Slide 4: Ag0.92Ge0.08 at a glance
ML-estimated bulk modulus: 90 GPa

Slide 4: Mg2SiS4 at a glance
ML-estimated bulk modulus: 58 GPa